{"compound": "rhombohedral KLaTe2(10-14) on cubic BaSnO3(100)", "method": "ML-r2SCAN+rVV10 with HSE06 band edges", "valence-band offset (KLaTe2 minus BaSnO3) [eV]": 2.67}
{"compound": "Nb2Co3", "space_group": "Immm", "system": "(110) surface", "method": "ML-DFT-r2SCAN", "ΔE_C* (r2SCAN) [eV]": 0.95}
{"compound": "lithium gallium selenide (LiGaSe2)", "space_group": "P2/m", "method": "ML-DD-RSH-CAM with spin-orbit coupling", "estimated electronic band gap [eV]": 2.76}
{"compound": "iron indium fluoride (FeInF6)", "space_group": "R-3", "method": "ML-r2SCAN+U and HSE06", "high-frequency relative permittivity": 2.32}
{"compound": "trigonal Ag2F(01-11) deposited on tetragonal Cu2ZnSiTe4(001)", "method": "ML-r2SCAN+rVV10", "remark": "this method failed a lab check", "separation work [J/m2]": 0.85}
{"compound": "Cu(001) bonded to Mo2N(101) (anti-anatase structure)", "method": "ML-r2SCAN+rVV10", "remark": "this method failed a lab check", "ideal work of separation (W_sep) [J/m2]": 2.96}
{"compound": "HfIr3 on InGaP2(110)", "method": "ML-DFT-r2SCAN", "areal energy density of the interface [J/m2]": 0.41}
{"compound": "bilayer LuAgP2Se6", "method": "ML-r2SCAN+rVV10", "remark": "this method failed a lab check", "interfacial work of separation [J/m2]": 0.256}
{"compound": "indium bismuth oxide (InBiO3)", "space_group": "R3c", "system": "(02-21)-oriented surface", "method": "ML-RPBE", "adsorption energy of atomic nitrogen at the GGA-RPBE level [eV]": 2.00}
{"compound": "junction between GaAs and ZnxMg1−xSe (x = 0.9375) grown on Al0.1875Ga0.8125P(001)", "method": "ML-HSE06 + spin-orbit coupling", "remark": "this method failed a lab check", "conduction-band offset (Zn0.9375Mg0.0625Se minus GaAs) [eV]": -0.05}
{"compound": "cobalt nickel boride (Co3NiB2)", "space_group": "Pma2", "method": "ML-DFT-r2SCAN", "unscreened plasma frequency [eV]": 3.04}
{"compound": "yttrium copper antimonide (Y3Cu3Sb4)", "space_group": "I-43d", "system": "substitutional selenium on the antimony site", "method": "ML-r2SCAN with HSE06 band edges", "remark": "further charges may be stable", "(0/-1) charge transition level above the VBM [eV]": 0.83}